# Predictions of a model fitted to DFT for known or invented materials (not calculations)

Si₁₋ₓGeₓ (x = 0.78125)/Si₁₋ₓGeₓ (x = 0.125) heterostructure on a (110) Ge substrate by ML-HSE06 + spin-orbit coupling (remark: this method failed a lab check) → valence-band edge of Si₀.₂₁₈₇₅Ge₀.₇₈₁₂₅ above that of Si₀.₈₇₅Ge₀.₁₂₅ 0.35 eV
InₓGa₁₋ₓAs (x = 0.75)/Hg₀.₁₈₇₅Zn₀.₅₆₂₅Cd₀.₁₂₅Mg₀.₁₂₅Se heterostructure on a (001) InAs₀.₂₅P₀.₇₅ substrate by ML-HSE06 + spin-orbit coupling (remark: this method failed a lab check) → valence-band edge of In₀.₇₅Ga₀.₂₅As above that of Hg₀.₁₈₇₅Zn₀.₅₆₂₅Cd₀.₁₂₅Mg₀.₁₂₅Se 0.72 eV
Zn₀.₅Cd₀.₀₆₂₅Mg₀.₄₃₇₅S₀.₂₅Se₀.₇₅/zinc sulfide heterostructure on a (001) GaAs₀.₅Sb₀.₅ substrate by ML-HSE06 + spin-orbit coupling (remark: this method failed a lab check) → valence-band edge of Zn₀.₅Cd₀.₀₆₂₅Mg₀.₄₃₇₅S₀.₂₅Se₀.₇₅ above that of ZnS -0.18 eV
MgₓZn₁₋ₓO (x = 0.375)/gallium nitride heterostructure on a (0001) In₀.₃₇₅Al₀.₆₂₅N substrate by ML-HSE06 + spin-orbit coupling (remark: this method failed a lab check) → valence-band edge of Mg₀.₃₇₅Zn₀.₆₂₅O above that of GaN -0.34 eV
InₓGa₁₋ₓP (x = 0.1875)/AlAs₁₋ₓPₓ (x = 0.1875) heterostructure on a (001) InP substrate by ML-HSE06 + spin-orbit coupling (remark: this method failed a lab check) → valence-band edge of In₀.₁₈₇₅Ga₀.₈₁₂₅P above that of AlAs₀.₈₁₂₅P₀.₁₈₇₅ 0.31 eV
GaAs₁₋ₓPₓ (x = 0.5625)/Zn₀.₉₃₇₅Mg₀.₀₆₂₅S₀.₁₈₇₅Se₀.₈₁₂₅ heterostructure on a (001) Si₀.₇₈₁₂₅Ge₀.₂₁₈₇₅ substrate by ML-HSE06 + spin-orbit coupling (remark: this method failed a lab check) → valence-band edge of GaAs₀.₄₃₇₅P₀.₅₆₂₅ above that of Zn₀.₉₃₇₅Mg₀.₀₆₂₅S₀.₁₈₇₅Se₀.₈₁₂₅ 0.74 eV
In₀.₈₇₅Al₀.₁₂₅As₀.₈₁₂₅Sb₀.₁₈₇₅/AlₓGa₁₋ₓSb (x = 0.25) heterostructure on a (001) In₀.₈₇₅Al₀.₁₂₅As substrate by ML-HSE06 + spin-orbit coupling (remark: this method failed a lab check) → valence-band edge of In₀.₈₇₅Al₀.₁₂₅As₀.₈₁₂₅Sb₀.₁₈₇₅ above that of Al₀.₂₅Ga₀.₇₅Sb -0.39 eV
In0.8125Ga0.1875As0.9375Sb0.0625/In0.5625Al0.125Ga0.3125As on GaAs(001) by ML-HSE06 + spin-orbit coupling (remark: this method failed a lab check) → valence-band edge of In₀.₈₁₂₅Ga₀.₁₈₇₅As₀.₉₃₇₅Sb₀.₀₆₂₅ above that of In₀.₅₆₂₅Al₀.₁₂₅Ga₀.₃₁₂₅As 0.26 eV
Si₁₋ₓGeₓ (x = 0.25)/silicon heterostructure on a (001) Si₀.₂₈₁₂₅Ge₀.₇₁₈₇₅ substrate by ML-HSE06 + spin-orbit coupling (remark: this method failed a lab check) → valence-band edge of Si₀.₇₅Ge₀.₂₅ above that of Si 0.12 eV
Si₁₋ₓGeₓ (x = 0.5)/Ir₁₋ₓSnₓ (x = 0.875) heterostructure on a (001) Si₀.₂₅Ge₀.₇₅ substrate by ML-HSE06 + spin-orbit coupling (remark: this method failed a lab check) → valence-band edge of Si₀.₅Ge₀.₅ above that of Ir₀.₁₂₅Sn₀.₈₇₅ -0.59 eV
InAs₁₋ₓSbₓ (x = 0.0625)/InₓGa₁₋ₓSb (x = 0.625) heterostructure on a (001) InAs substrate by ML-HSE06 + spin-orbit coupling (remark: this method failed a lab check) → valence-band edge of InAs₀.₉₃₇₅Sb₀.₀₆₂₅ above that of In₀.₆₂₅Ga₀.₃₇₅Sb -0.74 eV
In₀.₁₈₇₅Al₀.₇₅Ga₀.₀₆₂₅As/AlₓGa₁₋ₓAs (x = 0.625) heterostructure on a (110) GaAs substrate by ML-HSE06 + spin-orbit coupling (remark: this method failed a lab check) → valence-band edge of In₀.₁₈₇₅Al₀.₇₅Ga₀.₀₆₂₅As above that of Al₀.₆₂₅Ga₀.₃₇₅As 0.03 eV
AlAs₁₋ₓSbₓ (x = 0.875)/Al₀.₅Ga₀.₅As₀.₂₅Sb₀.₇₅ heterostructure on a (001) GaSb substrate by ML-HSE06 + spin-orbit coupling (remark: this method failed a lab check) → valence-band edge of AlAs₀.₁₂₅Sb₀.₈₇₅ above that of Al₀.₅Ga₀.₅As₀.₂₅Sb₀.₇₅ -0.23 eV
AlₓGa₁₋ₓAs (x = 0.125)/Al₀.₀₆₂₅Ga₀.₉₃₇₅As₀.₇₅Sb₀.₂₅ heterostructure on a (001) In₀.₃₇₅Al₀.₆₂₅As substrate by ML-HSE06 + spin-orbit coupling (remark: this method failed a lab check) → valence-band edge of Al₀.₁₂₅Ga₀.₈₇₅As above that of Al₀.₀₆₂₅Ga₀.₉₃₇₅As₀.₇₅Sb₀.₂₅ -0.19 eV
gallium antimonide/Cd₀.₁₈₇₅Mg₀.₈₁₂₅S₀.₄₃₇₅Se₀.₅₆₂₅ heterostructure on a (001) InP substrate by ML-HSE06 + spin-orbit coupling (remark: this method failed a lab check) → valence-band edge of GaSb above that of Cd₀.₁₈₇₅Mg₀.₈₁₂₅S₀.₄₃₇₅Se₀.₅₆₂₅ 2.54 eV
gallium arsenide/AlAs₁₋ₓPₓ (x = 0.9375) heterostructure on a (001) AlP substrate by ML-HSE06 + spin-orbit coupling (remark: this method failed a lab check) → valence-band edge of GaAs above that of AlAs₀.₀₆₂₅P₀.₉₃₇₅ 1.27 eV
aluminum arsenide/In₀.₁₈₇₅Al₀.₇₅Ga₀.₀₆₂₅As₀.₈₁₂₅Sb₀.₁₈₇₅ heterostructure on a (001) InP substrate by ML-HSE06 + spin-orbit coupling (remark: this method failed a lab check) → valence-band edge of AlAs above that of In₀.₁₈₇₅Al₀.₇₅Ga₀.₀₆₂₅As₀.₈₁₂₅Sb₀.₁₈₇₅ -0.25 eV
InₓAl₁₋ₓAs (x = 0.1875)/AlₓGa₁₋ₓAs (x = 0.6875) heterostructure on a (001) In₀.₀₆₂₅Al₀.₉₃₇₅P substrate by ML-HSE06 + spin-orbit coupling (remark: this method failed a lab check) → valence-band edge of In₀.₁₈₇₅Al₀.₈₁₂₅As above that of Al₀.₆₈₇₅Ga₀.₃₁₂₅As 0.01 eV
InₓAl₁₋ₓP (x = 0.9375)/InₓGa₁₋ₓAs (x = 0.375) heterostructure on a (001) InAs₀.₂₅P₀.₇₅ substrate by ML-HSE06 + spin-orbit coupling (remark: this method failed a lab check) → valence-band edge of In₀.₉₃₇₅Al₀.₀₆₂₅P above that of In₀.₃₇₅Ga₀.₆₂₅As -0.50 eV
AlₓGa₁₋ₓAs (x = 0.375)/Zn₀.₈₁₂₅Cd₀.₁₈₇₅S₀.₇₅Se₀.₂₅ heterostructure on a (001) GaAs substrate by ML-HSE06 + spin-orbit coupling (remark: this method failed a lab check) → valence-band edge of Al₀.₃₇₅Ga₀.₆₂₅As above that of Zn₀.₈₁₂₅Cd₀.₁₈₇₅S₀.₇₅Se₀.₂₅ 1.09 eV
GaAs0.6875P0.3125/In0.3125Ga0.6875As0.1875P0.8125 on AlAs0.6875Sb0.3125(110) by ML-HSE06 + spin-orbit coupling (remark: this method failed a lab check) → valence-band edge of GaAs₀.₆₈₇₅P₀.₃₁₂₅ above that of In₀.₃₁₂₅Ga₀.₆₈₇₅As₀.₁₈₇₅P₀.₈₁₂₅ 0.22 eV
InₓAl₁₋ₓAs (x = 0.5625)/Al₀.₁₈₇₅Ga₀.₈₁₂₅As₀.₈₁₂₅Sb₀.₁₈₇₅ heterostructure on a (001) GaAs substrate by ML-HSE06 + spin-orbit coupling (remark: this method failed a lab check) → valence-band edge of In₀.₅₆₂₅Al₀.₄₃₇₅As above that of Al₀.₁₈₇₅Ga₀.₈₁₂₅As₀.₈₁₂₅Sb₀.₁₈₇₅ -0.25 eV
In₀.₀₆₂₅Al₀.₆₂₅Ga₀.₃₁₂₅Sb/In₀.₃₇₅Al₀.₆₂₅As₀.₆₂₅Sb₀.₃₇₅ heterostructure on a (001) ZnTe substrate by ML-HSE06 + spin-orbit coupling (remark: this method failed a lab check) → valence-band edge of In₀.₀₆₂₅Al₀.₆₂₅Ga₀.₃₁₂₅Sb above that of In₀.₃₇₅Al₀.₆₂₅As₀.₆₂₅Sb₀.₃₇₅ 0.39 eV
Si₀.₁₅₆₂₅Ge₀.₇₁₈₇₅Sn₀.₁₂₅/Si₁₋ₓGeₓ (x = 0.3125) heterostructure on a (001) Si substrate by ML-HSE06 + spin-orbit coupling (remark: this method failed a lab check) → valence-band edge of Si₀.₁₅₆₂₅Ge₀.₇₁₈₇₅Sn₀.₁₂₅ above that of Si₀.₆₈₇₅Ge₀.₃₁₂₅ 0.83 eV